# A fitted model's guesses for known or invented materials (not calculations)

When migration of the bismuth vacancy in Ca6PdBi2 [P-62m] (path: the easiest) is calculated with ML-r2SCAN+rVV10 on a learned potential's paths, the migration barrier is 1.77 eV.